Surrogate-model predictions

crystal	space group	case	method	remark	result
θ-Al2O3	-	As at an O site next to F on the O site	estimated HSE06	shallow levels aren't counted	ε(+4/+3) above the valence band maximum 0.49 eV
monoclinic HfO2	P21/c	substitutional Te on the O site adjacent to Na on the Hf sublattice	ML-HSE06	shallow levels aren't counted	position of the +3/+1 level above the VBM 1.63 eV